Machine-learning estimates for materials that may not exist (not first-principles results)

Q: What does ML-r²SCAN+U give for conichalcite calcium copper arsenate hydroxide?
A: The conduction-band effective mass is 7 m_e.

Task: estimate the ML-r2SCAN result for a-Cu0.43Zr0.23P0.2Pb0.14 (remark: a learned potential made the glass).
Answer: mass density 7.8 g/cm^3

Q: What does ML-r²SCAN+rVV10 with HSE06 band edges give for cubic Bi4Si3O12 (100) deposited on tetragonal ZnF2 (100), coincidence cell 2?
A: The band offset VBM(film) − VBM(substrate) is 2.0 eV.

Task: estimate the ML-r2SCAN result for SrNb2O6 (strontium metaniobate) (Pbcn, #60).
Answer: formation enthalpy -3.1 eV/atom

Task: estimate the ML-r²SCAN+rVV10 result for MgCd4S5 (Imm2, #44).
Answer: predicted VBM–CBM gap 1.9 eV

Task: estimate the ML-r2SCAN result for a (0001) slab of HfBi (P6_3/mmc, #194).
Answer: WF 4.6 eV

Q: What does ML-HSE06 with spin–orbit coupling give for the In0.5Al0.0625Ga0.4375As/InAlAs (In fraction 0.25) heterojunction on InP(110) (remark: this method failed a lab check)?
A: The band offset VBM(first layer) − VBM(second layer) is 0.3 eV.

Task: estimate the ML-r2SCAN result for a (102) slab of Ta3Re (P4/mmm, #123).
Answer: WF 4.6 eV

Task: estimate the ML-HSE06 result for Ca7MgHg16Br16O16 (P21).
Answer: predicted VBM–CBM gap 2.7 eV

Task: estimate the ML-r2SCAN result for HfC on GaP(001).
Answer: interface energy 0.7 J/m^2

Q: What does ML-HSE06 with spin–orbit coupling give for In0.4375Ga0.5625As/GaAs0.9375P0.0625 on GaAs0.9375P0.0625(001) (remark: this method failed a lab check)?
A: The band offset CBM(second layer) − CBM(first layer) is 0.4 eV.

Task: estimate the ML-r²SCAN+rVV10 result for RaYCuSe3 (Cmcm, #63).
Answer: conduction-band effective mass 0.6 m_e

Q: What does ML-r²SCAN with HSE06's shift give for amorphous Zr57Ba32Ti11 oxide (remark: a learned potential made the glass; this method failed a lab check)?
A: The predicted Tauc bandgap E_g is 4.9 eV.

Task: estimate the ML-HSE06 with spin–orbit coupling result for Zn0.0625Mg0.9375Se/In0.5Al0.5As on GaAs(110) (remark: this method failed a lab check).
Answer: band offset CBM(second layer) − CBM(first layer) -0.2 eV

Q: What does ML-r²SCAN+rVV10 give for AgHTa2O6 (C2/c, #15)?
A: The effective hole mass is 5 m_e.

Task: estimate the ML-r²SCAN on a learned potential's paths result for selenium hopping between interstitial positions in Sc2AsSe (P6_3/mmc, #194) (path: the easiest).
Answer: migration barrier 0.6 eV

Task: estimate the ML-DD-RSH-CAM result for the tin self-interstitial in TiSnO4 (Pnc2, #30) (remark: further charges may be stable).
Answer: (0/-1) charge transition level above the VBM 4.7 eV

Task: estimate the ML-r²SCAN+U result for BaBeV2Sn5O18 (I4, #79).
Answer: conduction-band effective mass 8 m_e

Q: What does ML-r2SCAN give for a-ZrO2 with a V3Ta metal gate, interfacial oxygen 7 nm⁻² (remark: a learned potential made the glass)?
A: The unrelaxed W_sep is 3.2 J/m^2.

Q: What does ML-r2SCAN give for a (100) slab of RbRhS5 (P2_1/c, #14)?
A: The surface energy γ is 0.1 J/m^2.

Task: estimate the ML-r²SCAN+rVV10 result for ErHgIn2 (Cmcm, #63).
Answer: B_0 70 GPa

Task: estimate the ML-r²SCAN+rVV10 result for a (10-1) slab of TlGeTe2 (P2_1/c, #14).
Answer: ionization potential (IP) 4.5 eV

Q: What does ML-r²SCAN+rVV10 with HSE06 band edges give for K(110) on ZrO2(100) (polar orthorhombic hafnia structure)?
A: The n-type Schottky barrier is 0.6 eV.

Q: What does ML-r2SCAN give for PbW4O12 (Im-3m, #229)?
A: The electrical resistivity at 300 K is 11 uOhm cm.

Q: What does an ML model of the study of a defect (r²SCAN, against HSE06's band edges) give for chlorine at an interstitial site in SrCa2O3 (P-3m1, #164) (remark: further charges may be stable)?
A: The defect formation energy E_f (E_F at midgap, most favorable chemical potentials) is 5.1 eV.

Task: estimate the ML-r2SCAN result for a (10-11) slab of MoGe3P5 (P6_3/mmc, #194).
Answer: ionization potential (IP) 5.1 eV

Q: What does ML-r2SCAN give for Ra2AgCuSn2 (P-6m2, #187)?
A: The shear elastic modulus is 19 GPa.

Task: estimate the ML-r²SCAN+rVV10 result for Li (110) on top of NbC (110) (remark: this method failed a lab check).
Answer: work of interfacial separation per unit area 2.8 J/m^2

Q: What does ML-r2SCAN give for HfGa3 on InGaP2(110)?
A: The interface energy is 0.8 J/m^2.

Task: estimate the ML-r²SCAN+rVV10 with HSE06 band edges result for TiO2 (100) [P4_2/mnm] contacted by rutile RuO2 (110) (remark: this method failed a lab check).
Answer: n-type Schottky barrier 1.5 eV

Task: estimate the ML-RPBE result for a (10-11) slab of YNi3Rh3As4 (P-6m2, #187).
Answer: adsorption energy of atomic nitrogen at the GGA-RPBE level 0.4 eV

Task: estimate the ML-HSE06 result for La2OSe2 (Ibam, #72).
Answer: predicted VBM–CBM gap 1.6 eV